Approximate values from a learned model (not calculations).

ML-HSE06 hybrid DFT run on rhombohedral BaMn3O4 (R-3m, no. 166) finished: predicted energy band gap = 2.4 eV
ML-DD-r2SCANH with spin-orbit coupling run on tetragonal FeIn2SSe4Sn (I4/m, no. 87) finished: predicted energy band gap = 1.5 eV
ML-HSE06 with spin-orbit coupling run on tetragonal As2Ba2Ca2O (I4/mmm, no. 139) finished: predicted energy band gap = 1.1 eV
ML-GW (G₀W₀@r2SCAN) run on cubic CuSnV (F-43m, no. 216) finished: predicted energy band gap = 0.2 eV